ML estimates for possibly hypothetical materials (not simulated directly).

Calculations on TiSe₂(0001) (P3̄m1) on a Sc₂S₃(001) (Fddd) substrate with ML-r²SCAN+rVV10 (remark: this method failed a lab check) yield a work of separation (WoS) of 0.36 J/m^2.
Calculations on InN(112̄0) (P6₃mc) on a GaN(0001)A (P6₃mc) substrate with ML-r²SCAN+rVV10 (remark: this method failed a lab check) yield a work of separation (WoS) of 3.01 J/m^2.
Calculations on Cmcm La3TaO7(100) on P4/mbm RbAlF4(001) with ML-r²SCAN+rVV10 (remark: this method failed a lab check) yield a work of separation (WoS) of 0.88 J/m^2.
Calculations on Ti₃InN(100) (Pm3̄m) on an InS(010) (Pnnm) substrate with ML-r²SCAN+rVV10 (remark: this method failed a lab check) yield a work of separation (WoS) of 2.55 J/m^2.
Calculations on GaAs(110) (F4̄3m) on a Cs₂HgO₂(001) (I4/mmm) substrate with ML-r²SCAN+rVV10 (remark: this method failed a lab check) yield a work of separation (WoS) of 0.20 J/m^2.
Calculations on Nb₃Te(111) (Pm3̄n) on a W₂C(010) (Pbcn) substrate with ML-r²SCAN+rVV10 (remark: this method failed a lab check) yield a work of separation (WoS) of 5.12 J/m^2.
Calculations on ScB₁₂(110) (Fm3̄m) on a La₂Hf₂O₇(110) (Fd3̄m) substrate with ML-r²SCAN+rVV10 (remark: this method failed a lab check) yield a work of separation (WoS) of 1.50 J/m^2.
Calculations on Rb₂CaH₄(001) (I4/mmm) on an InSe(0001) (P6₃/mmc) substrate with ML-r²SCAN+rVV10 (remark: this method failed a lab check) yield a work of separation (WoS) of 0.18 J/m^2.
With ML-r²SCAN+rVV10, we obtain for WSe₂(0001) (P6₃/mmc) on a TlCl(100) (Pm3̄m) substrate (remark: this method failed a lab check) a work of separation (WoS) of 0.26 J/m^2.
Calculations on CsCl(110) (Pm3̄m) on a Ti₂O₃(0001) (R3̄c) substrate with ML-r²SCAN+rVV10 (remark: this method failed a lab check) yield a work of separation (WoS) of 0.78 J/m^2.
With ML-r²SCAN+rVV10, we obtain for GeS(100) (Pnma) on an YCrO₃(100) (Pnma) substrate (remark: this method failed a lab check) a work of separation (WoS) of 0.76 J/m^2.
With ML-r²SCAN+rVV10, we obtain for HfSi₂(010) (Cmcm) on a Ni₃S₂(101̄1) (R32) substrate (remark: this method failed a lab check) a work of separation (WoS) of 2.58 J/m^2.
Calculations on LaNbO₄(221̄) (C2/c) on an YPt₃(111) (Pm3̄m) substrate with ML-r²SCAN+rVV10 (remark: this method failed a lab check) yield a work of separation (WoS) of 1.82 J/m^2.
With ML-r²SCAN+rVV10, we obtain for ScPt(110) (Pm3̄m) on a Cu₂CdGeTe₄(001) (I4̄2m) substrate (remark: this method failed a lab check) a work of separation (WoS) of 1.45 J/m^2.
With ML-r²SCAN+rVV10, we obtain for F-43m AlSb(110) on P4/nmm PbBrF(001), fit 2 (remark: this method failed a lab check) a work of separation (WoS) of 0.19 J/m^2.
Calculations on Cr₂AlC(101̄0) (P6₃/mmc) on a SrSn₂As₂(0001) (R3̄m) substrate with ML-r²SCAN+rVV10 (remark: this method failed a lab check) yield a work of separation (WoS) of 0.79 J/m^2.
With ML-r²SCAN+rVV10, we obtain for Fm-3m K2Pt(110) on F-43m ScPtSb(110) (remark: this method failed a lab check) a work of separation (WoS) of 1.42 J/m^2.
Calculations on P63/mmc Ti(10-10) on P42/mnm WO2(101) with ML-r²SCAN+rVV10 (remark: this method failed a lab check) yield a work of separation (WoS) of 4.62 J/m^2.
Calculations on I-4 ZnIn2Te4(100) on I4/mmm Ba2SnO4(001) with ML-r²SCAN+rVV10 (remark: this method failed a lab check) yield a work of separation (WoS) of 0.20 J/m^2.
With ML-r²SCAN+rVV10, we obtain for Li₃PO₄(100) (Pnma) on a Pd₂Si(0001) (P6̄2m) substrate (remark: this method failed a lab check) a work of separation (WoS) of 0.84 J/m^2.
Calculations on Sr₃GeO(100) (Pnma) on a LaCuO₃(101̄4) (R3̄c) substrate with ML-r²SCAN+rVV10 (remark: this method failed a lab check) yield a work of separation (WoS) of 2.73 J/m^2.
With ML-r²SCAN+rVV10, we obtain for KMgH₃(110) (Pm3̄m) on a GaAs(100) (F4̄3m) substrate (remark: this method failed a lab check) a work of separation (WoS) of 1.13 J/m^2.
With ML-r²SCAN+rVV10, we obtain for Cu(111) (Fm3̄m) on a GaSb(110) (F4̄3m) substrate (remark: this method failed a lab check) a work of separation (WoS) of 1.66 J/m^2.
Calculations on TiSi₂(001) (Cmcm) on a Nb(111) (Im3̄m) substrate with ML-r²SCAN+rVV10 (remark: this method failed a lab check) yield a work of separation (WoS) of 3.90 J/m^2.